{"compound": "Si", "space_group": "Im-3m", "system": "dilute In solute", "method": "ML-r²SCAN", "enthalpy of dissolution of the solute from its elemental form [eV]": 1.5}
{"compound": "W", "space_group": "Im-3m", "system": "dilute Rh solute", "method": "ML-r²SCAN", "enthalpy of dissolution of the solute from its elemental form [eV]": 1.0}